Surrogate-model predictions

C_As with a neighbouring V_As in charge state 0 in zinc-blende GaAs was studied in surrogate HSE06, where its migration energy equals 2.67 eV. Within ML-estimated r2SCAN, interstitial W diffusion in Al2O3 (R-3c) (corundum, charge +6) is found to have a migration barrier of 4.93 eV. Within ML-estimated HSE06, the +4 state of the Cr interstitial in GaN (P63mc) (wurtzite) is found to have a kinetic barrier to long-range diffusion of 1.87 eV. Migration of interstitial hafnium in CaF2 (Fm-3m) (fluorite-type, charge +1) was studied in surrogate HSE06, where its migration energy equals 2.17 eV. Within ML-HSE06, the As interstitial in charge state +5 in wurtzite BeO is found to have an energy barrier for diffusion (excluding formation) of 3.41 eV. Within ML-estimated r2SCAN, Cu-site Y with an adjacent Cu vacancy in Cu (Fm-3m) (fcc) is found to have a rate-limiting migration barrier of 1.02 eV. Within estimated HSE06, interstitial N, q = -2 in AlAs (zinc-blende) is found to have a migration energy of 1.55 eV. Within estimated r2SCAN, As(O) diffusing via V(O) [+1] in ZrSiO4 (zircon-type) is found to have a migration barrier of 2.61 eV. Na_C–V_C pair, q = +1 in SiC (4H) was studied in ML-predicted r2SCAN, where its rate-limiting migration barrier equals 4.92 eV. Within surrogate r2SCAN, Pt_int, q = 0 in BAs (F-43m) (zinc-blende) is found to have a rate-limiting migration barrier of 1.18 eV. Co_i^+1 in bulk hexagonal BN was studied in ML-predicted r2SCAN, where its hopping barrier for long-range diffusion equals 0.18 eV. The K_Ru–V_Ru complex in Ru (P63/mmc) (hcp) was studied in ML-estimated r2SCAN, where its long-range migration barrier equals 2.53 eV. Vacancy-mediated bromine diffusion in HfSiO4 (I41/amd) (zircon-type, on O's site, paired with a vacancy of O, charge -1) was studied in ML-predicted r2SCAN, where its activation energy for migration equals 4.32 eV. The -1 state of interstitially diffusing Br in SiO2 (α-quartz) was studied in estimated r2SCAN, where its migration energy equals 0.24 eV. Within ML-r2SCAN, interstitial Cr atoms [-1] in SiGe, ordered as zinc blende (the real alloy is random) is found to have an activation energy for migration of 0.71 eV. Within estimated r2SCAN, interstitially diffusing Zn in charge state +2 in Si3N4 (P63/m) (β-phase) is found to have a migration barrier of 0.04 eV. Within estimated r2SCAN, the +3 state of B in interstitial configuration in C (diamond-cubic) is found to have a kinetic barrier to long-range diffusion of 1.43 eV. Interstitially diffusing Re carrying total charge +3 in MoS2 (P63/mmc) (bulk 2H) was studied in estimated r2SCAN, where its migration barrier equals 1.33 eV. Within surrogate r2SCAN, interstitial W with charge +2 in LiTaO3 (R3c) (rhombohedral) is found to have a migration barrier of 1.98 eV. Within surrogate HSE06, W in interstitial configuration with charge +3 in monoclinic ZrO2 is found to have a migration barrier of 2.74 eV. Within estimated HSE06, C migration by the vacancy mechanism in ZnTe (F-43m) (zinc-blende, on Te's site, paired with a vacancy of Te, charge -1) is found to have a migration enthalpy of 2.18 eV. The Sn_Cd–V_Cd complex in the 0 charge state in zinc-blende CdTe was studied in surrogate HSE06, where its migration enthalpy equals 1.52 eV. Within estimated HSE06, migration of interstitial Hf in SnO2 (P42/mnm) (rutile, charge +3) is found to have a migration barrier of 1.42 eV. Within ML-r2SCAN, the 0 state of the Cr interstitial in Si (diamond-cubic) is found to have an activation energy for migration of 0.85 eV. Mobile interstitial Ru, q = +2 in Ge (Fd-3m) (diamond-cubic) was studied in estimated r2SCAN, where its kinetic barrier to long-range diffusion equals 0.84 eV. Within ML-r2SCAN, As in interstitial configuration in charge state +1 in In2O3 (Ia-3) (bixbyite) is found to have an activation energy for migration of 1.07 eV. Within ML-estimated HSE06, the 0 state of diffusing Co interstitials in GeO2 (P42/mnm) (rutile) is found to have a long-range migration barrier of 0.26 eV. Within ML-estimated r2SCAN, W on Si moving with a neighbouring V_Si in TiSi2 (Fddd) (C54) is found to have a migration energy of 1.74 eV. Within surrogate HSE06, Zr interstitial in the +2 charge state in zinc-blende ZnS is found to have a migration enthalpy of 1.39 eV. Interstitial In in charge state +1 in HfO2 (polar orthorhombic) was studied in ML-r2SCAN, where its hopping barrier for long-range diffusion equals 1.66 eV. The +1 state of Ga interstitial in ZnSe (F-43m) (zinc-blende) was studied in estimated r2SCAN, where its diffusion barrier equals 0.94 eV. The interstitial Ge atom carrying total charge 0 in Cu2O (Pn-3m) (cuprite) was studied in ML-estimated r2SCAN, where its migration energy equals 0.47 eV.